ML estimates for possibly hypothetical materials:

a-SiO2/a-HfO2 heterostructure with a ternary oxide interlayer of 75 cation% Mg and 25 cation% Cs | ML-r2SCAN (remark: a learned potential made the glass; this method failed a lab check; the HfO2 is largely crystalline) | ΔV_th: -0.841 V
Nb2Al2GaAg2Mo14 (space group P4mm) | ML-r2SCAN | formation energy from the elements: -0.07 eV atom⁻¹